Estimates for ideal, clean interfaces

- Pd5B2(100)/TiSb2(112): surrogate r2SCAN+rVV10 work of interfacial separation 2.55 J/m^2
- Pd5B2(100)/hexagonal C(0001): surrogate r2SCAN+rVV10 work of interfacial separation 0.79 J/m^2
- TaB2(10-11)/ZnGa2O4(110): surrogate r2SCAN+rVV10 (remark: this method failed a lab check: work of separation) work of interfacial separation 1.46 J/m^2
- Fd-3m ZrMo2(111) on P4/nmm CaHCl(001): surrogate r2SCAN+rVV10 (remark: this method failed a lab check: work of separation) work of interfacial separation 0.62 J/m^2